Estimates for ideal, clean interfaces

compound	theory	remark	work of separation [J/m^2]
film of Co2B(110) on MoC(10-10)	surrogate r²SCAN+rVV10	-	5.42
film of AuZn(100) on As2O5(100)	surrogate r²SCAN+rVV10	this method failed a lab check: work of separation	2.63
film of CoSi(110) on Pt6Si5(001)	surrogate r²SCAN+rVV10	-	3.12
film of Sr2Nb2O7(010) on RbF(100)	surrogate r²SCAN+rVV10	-	0.58
film of YZn(100) on TiC(100)	surrogate r²SCAN+rVV10	-	2.68
P4/nmm SrHCl(001) on Pnma SrHfO3(010)	surrogate r²SCAN+rVV10	-	0.74
Fm-3m LiBr(110) on Pnma YFeO3(100)	surrogate r²SCAN+rVV10	-	1.14
film of Ti3InN(100) on BaZrO3(100)	surrogate r²SCAN+rVV10	this method failed a lab check: work of separation	3.18
film of LaMg(100) on Pt3Ge(101)	surrogate r²SCAN+rVV10	-	3.72
film of YGe3(010) on YB6(110)	surrogate r²SCAN+rVV10	-	2.93
film of TiB2(10-12) on LaCuOSe(100)	surrogate r²SCAN+rVV10	this method failed a lab check: work of separation	1.8
Sn(100)/tetragonal zirconia-structured ZrO2(101)	surrogate r²SCAN+rVV10	this method failed a lab check: a work of adhesion's change between two substrates	0.49
film of AlB2-type YSi2(11-20) on Nb3S4(11-20)	surrogate r²SCAN+rVV10	-	0.99
film of Nb2AlC(0001) on Ta(110)	surrogate r²SCAN+rVV10	-	5.4
film of Ge2Sb2Te5(0001) on hexagonal CdS(0001)B	surrogate r²SCAN+rVV10	-	0.4
Fm-3m VN(100) on R-3m SnSb2Te4(0001)	surrogate r²SCAN+rVV10	this method failed a lab check: work of separation	0.56
I4/m Zr5Te4(100) on P-43m Cu3TaS4(110)	surrogate r²SCAN+rVV10	this method failed a lab check: work of separation	0.69
film of MgB2(10-10) on Pd(111)	surrogate r²SCAN+rVV10	-	4.28
Pm-3m AuZn(110) on Fd-3m LuRh2(110)	surrogate r²SCAN+rVV10	-	3.26
film of RbBr(100) on NiTiO3(10-11)	surrogate r²SCAN+rVV10	-	0.51
Fd-3m Si(100) on Pm-3m CsAu(100)	surrogate r²SCAN+rVV10	-	1.62
Zr(0001)/GaN(10−10)	surrogate r²SCAN+rVV10	this method failed its lab check	3.1
film of Li3TaO4(001) on Cu2ZnGeTe4(001)	surrogate r²SCAN+rVV10	-	0.77
film of NbAs(001) on ZnAl2S4(110)	surrogate r²SCAN+rVV10	this method failed a lab check: work of separation	2.3